| Crystal | Space group | Method | Remark | Result |
|---|---|---|---|---|
| Cu3Au (111)–Ga2O3 (11−20) (corundum structure) interface | - | ML-r2SCAN+rVV10 with HSE06 band edges | - | Schottky barrier Φn 0.84 eV |
| DyPd2Ga | Pnma | ML-DFT (r2SCAN) | 4f levels left out | estimated band gap 0.00 eV |